Predictions of a model fitted to DFT (not calculations):

With ML-r2SCAN+D3, we obtain for amorphous silicon-antimony-tellurium-sulfur (12 at.% Si, 19 at.% Sb, 37 at.% Te and 32 at.% S) (remark: a learned potential made the glass) a formation energy per atom (ΔEf) of -0.23 eV per atom. With ML-r2SCAN, we obtain for Ag5 Al3 Ti4 (space group Amm2, #38) a ΔHf of -0.16 eV per atom. With ML-r2SCAN, we obtain for amorphous cobalt-carbon-nitrogen (27 at.% Co, 56 at.% C and 17 at.% N, ρ = 3.587 g/cm³) (remark: a learned potential made the glass) an ε(0) of 11.9. Calculations on the TiS–InGaP₂(001) interface with ML-r2SCAN with HSE06 band edges (remark: this method failed a lab check) yield a barrier height ΦBn of 0.86 eV.